Ba₂NF (space group R3̄m) was studied in ML-HSE, where its estimated VBM–CBM gap equals 1.86 eV.
Ba₂Sn₃As₂Se₄ (space group Fdd2) was studied in ML-HSE, where its estimated VBM–CBM gap equals 1.44 eV.
Within ML-HSE, SnVSe (space group C2/m) is found to have an estimated VBM–CBM gap of 0.00 eV.
Within ML-HSE, K2TiTeS2 (space group Cmcm) is found to have an estimated VBM–CBM gap of 1.47 eV.
Within ML-HSE, KB(OH)₄ (space group P1̄) is found to have an estimated VBM–CBM gap of 7.03 eV.
MgNbAs₂ (space group Pmma) was studied in ML-HSE, where its estimated VBM–CBM gap equals 0.00 eV.
K₇O₂ICl₂ (space group I4/mmm) was studied in ML-G0W0 with spin-orbit coupling, where its estimated VBM–CBM gap equals 3.29 eV.
K₃Er₃ScAu₃S₉ (space group P1̄) was studied in ML-HSE (remark: 4f levels left out), where its estimated VBM–CBM gap equals 2.50 eV.
Pt7PdCr8O32 (space group P1) was studied in ML-G0W0 with spin-orbit coupling, where its estimated VBM–CBM gap equals 0.96 eV.
LaP₃N₆ (space group Fdd2) was studied in ML-HSE, where its estimated VBM–CBM gap equals 4.69 eV.
Ca₂Cu₂Te₃ (space group P3̄m1) was studied in ML-HSE, where its estimated VBM–CBM gap equals 1.65 eV.
Sr₂YAgSe₄ (space group P2/m) was studied in ML-HSE, where its estimated VBM–CBM gap equals 1.88 eV.